ML-r2SCAN meta-GGA predicts that Cu7Sn5 [P-1] has a formation energy per atom of 0.1 eV atom⁻¹.

ML-r2SCAN meta-GGA predicts that the interface between crystalline SrC and HfO$_2$, interfacial oxygen 2 nm⁻² (remark: a learned potential made the glass; this method failed a lab check) has an effective work function (EWF) of 3.4 eV.

an ML model of a dielectric-dependent hybrid+SOC gives the junction between CaSnO$_3$ and BaHf$_{0.25}$Ti$_{0.75}$O$_3$, (001) orientation, at the in-plane lattice constant of PbHf$_{0.25}$Ti$_{0.75}$O$_3$ (remark: this method failed a lab check) a CBO (BaHf$_{0.25}$Ti$_{0.75}$O$_3$ − CaSnO$_3$) of -0.7 eV.

ML-r2SCAN meta-GGA predicts that Tb$_9$TiNb$_2$Zn$_{34}$ [Cm, #8] has a shear modulus of elasticity of 43 GPa.

ML-r2SCAN meta-GGA gives MgPdAu6 [I4/mmm] a ħω_p of 6.9 eV.

ML-r2SCAN and r2SCAN+rVV10 gives ZnF$_5$ [I4/m, #87] an ε$_s$ of 9.

ML-r2SCAN meta-GGA predicts that AlGeTe$_3$ [P$\bar{3}$1m, #162] has a high-frequency dielectric constant of 10.

an ML model of a dielectric-dependent hybrid+SOC gives the junction between LaScO$_3$ and CaZr$_{0.75}$Ti$_{0.25}$O$_3$, (001) orientation, at the in-plane lattice constant of SrTiO$_3$ (remark: this method failed a lab check) a CBO (CaZr$_{0.75}$Ti$_{0.25}$O$_3$ − LaScO$_3$) of -1.6 eV.

ML-HSE06 hybrid DFT gives Cr on Ti's site in Pb2Ti3O8 [C2/m] (remark: further charges may be stable) a (1+/0) charge transition level above the VBM of 0.1 eV.

ML-r2SCAN and HSE06 gives GeAs$_2$S$_6$ [R3, #146] an ε$_s$ of 12.

ML-r2SCAN+rVV10 gives bilayer GeF4 (remark: this method failed a lab check) a separation work of 0.32 J m⁻².

ML-r2SCAN+rVV10 with HSE06 band edges gives the HfSiS/single-layer Bi$_2$Te$_3$ junction (remark: this method failed a lab check) a Schottky barrier to the conduction band of -0.3 eV.

ML-r2SCAN meta-GGA predicts that YCu$_3$Al$_9$ [P3, #143] has an estimated energy band gap of 0.0 eV.

ML-r2SCAN meta-GGA gives the (0001) face of TaMo$_7$ [R$\bar{3}$m, #166] a work function φ of 3.9 eV.

ML-r2SCAN+rVV10 gives the (30$\bar{1}$) face of MnCoMoO$_6$ [C2, #5] a valence band maximum below the vacuum level of 6.6 eV.

ML-r2SCAN and r2SCAN+rVV10 predicts that Na$_2$ZnI$_4$ [Pnma, #62] has a high-frequency dielectric constant of 3.4.